ML-r2SCAN with hybrid band edges gives amorphous Ca0.6Ti0.4O1.4 on Si (remark: a learned potential made the glass; this method failed a lab check) a CBM of the insulator relative to the semiconductor of 1.2 eV. ML-r2SCAN with hybrid band edges predicts that 4H-SiC with an amorphous Y0.7Ti0.3O1.41N0.16 overlayer (remark: a learned potential made the glass; this method failed a lab check) has a CBM of the insulator relative to the semiconductor of -0.1 eV. ML-r2SCAN with hybrid band edges gives GaN with an amorphous Ta0.9Ca0.1O2.35 overlayer (remark: a learned potential made the glass; this method failed a lab check) a CBM of the insulator relative to the semiconductor of 1.4 eV. ML-r2SCAN with hybrid band edges gives GaN with an amorphous Dy0.6Ga0.4O1.5 overlayer (remark: a learned potential made the glass; this method failed a lab check; 4f levels left out) a CBM of the insulator relative to the semiconductor of 1.1 eV. ML-r2SCAN with hybrid band edges gives 4H-SiC with an amorphous SiO0.8N0.8 overlayer (remark: a learned potential made the glass; this method failed a lab check) a CBM of the insulator relative to the semiconductor of 2.3 eV. ML-r2SCAN with hybrid band edges predicts that Si with an amorphous Zr0.8Sc0.2O1.9 overlayer (remark: a learned potential made the glass; this method failed a lab check) has a CBM of the insulator relative to the semiconductor of 1.2 eV. ML-r2SCAN with hybrid band edges gives GaAs with an amorphous AlBiO3 overlayer (remark: a learned potential made the glass; this method failed a lab check) a CBM of the insulator relative to the semiconductor of 0.8 eV. ML-r2SCAN with hybrid band edges predicts that amorphous P0.6Ba0.4O1.9 on 4H-SiC (remark: a learned potential made the glass; this method failed a lab check) has a CBM of the insulator relative to the semiconductor of 2.9 eV.